Surrogate-model predictions

Calculations on tetragonal indium(001)/cubic LiTl(110) with estimated r2SCAN+rVV10 yield a work of separation W_sep of 1.08 J/m².